ML estimates for known or invented materials:

With ML-HSE06 hybrid DFT, we obtain for Dy on Cd's site in AgCd2GaS4 in Pmn21 (remark: further charges may be stable; 4f levels left out) a (0/1+) charge transition level above the VBM of 2.2 eV.
With ML-r2SCAN with HSE06 band edges, we obtain for carbon substituting for oxygen (CO) in Ca4P6O19 in No. 2 (remark: further charges may be stable) a (0/1+) charge transition level above the VBM of 2.8 eV.
Calculations on tungsten substituting for tantalum (WTa) in TaScO4 in No. 30 with ML-DD-RSH-CAM (remark: further charges may be stable) yield a (0/1+) charge transition level above the VBM of 4.1 eV.
With ML-HSE06 hybrid DFT, we obtain for cobalt substituting for nitrogen (CoN) in AlGaN2 in No. 156 (remark: further charges may be stable) a (0/1+) charge transition level above the VBM of 1.8 eV.
Calculations on magnesium substituting for copper (MgCu) in TiCuNaS3 in No. 62 with ML-HSE06 hybrid DFT (remark: further charges may be stable) yield a (0/1+) charge transition level above the VBM of 0.7 eV.
Calculations on Mn replacing Y in Y<sub>2</sub>Si<sub>2</sub>O<sub>7</sub> in C2/m with ML-r2SCAN with HSE06 band edges (remark: further charges may be stable) yield a (0/1+) charge transition level above the VBM of 1.5 eV.
With ML-r2SCAN with HSE06 band edges, we obtain for hydrogen in an interstitial position (H_i) in ULi4O5 in No. 87 (remark: further charges may be stable) a (0/1+) charge transition level above the VBM of 2.6 eV.
Calculations on lithium in an interstitial position (Li_i) in BeSe2O5 in No. 60 with ML-r2SCAN with HSE06 band edges (remark: further charges may be stable) yield a (0/1+) charge transition level above the VBM of 3.0 eV.
Calculations on Te on Cl's site in TaI2Cl2 in Immm with ML-r2SCAN+rVV10 with HSE06 band edges (remark: further charges may be stable) yield a (0/1+) charge transition level above the VBM of 0.6 eV.
Calculations on thulium substituting for magnesium (TmMg) in Ga2MgSiAs4 in No. 121 with ML-HSE06 hybrid DFT (remark: further charges may be stable; 4f levels left out) yield a (0/1+) charge transition level above the VBM of 1.6 eV.
With ML-HSE06 hybrid DFT, we obtain for vanadium substituting for bismuth in Bi2Se3 in No. 62 (remark: further charges may be stable) a (0/1+) charge transition level above the VBM of 0.4 eV.
Calculations on a missing oxygen atom (VO) in NbLuO4 in No. 15 with ML-r2SCAN with HSE06 band edges (remark: further charges may be stable) yield a (0/1+) charge transition level above the VBM of 3.8 eV.